According to ML-r²SCAN, BaPbCu2F8 in I422, no. 97 (remark: without LO-TO splitting) has a highest Γ-point phonon frequency of 487 cm⁻¹. At the ML-r2SCAN+rVV10 level, hexagonal Hf(0001) on top of α-Mg3Sb2(0001) (remark: this method failed a lab check) shows a work of separation (WoS) of 1.95 J m-2.